crystal; space group; theory; remark; result
a-Al2O3–HfO2–SiO2–B2O3 (27 mol% Al2O3, 36.5 mol% HfO2, 28.4 mol% SiO2, 8.1 mol% B2O3); -; ML-DFT (r2SCAN); a learned potential made the glass; static relative permittivity 9.0
C13H15ClN2O6; P3m1; ML-hybrid DFT (HSE06); -; electronic dielectric constant 2.62